| formula | space group | method | bulk resistivity at room temperature [uOhm cm] |
|---|---|---|---|
| BaPd4Sn4 | R-3 | ML-DFT-r2SCAN | 43.3 |
| CaNi2CuSn2 | Cmmm | ML-DFT-r2SCAN | 16.6 |
| Sr10Pb10O | Immm | ML-DFT-r2SCAN | 163 |
| C14 CaMg2 | - | ML-DFT-r2SCAN | 12.2 |